ML-r2SCAN shifted to the HSE06 gap predicts that BaGa2O(BO3)2 (R32) has a double refraction at long wavelengths of 0.044.
ML-r2SCAN shifted to the HSE06 gap predicts that K2ZnSi3O8 (P1, No. 1) has a double refraction at long wavelengths of 0.0125.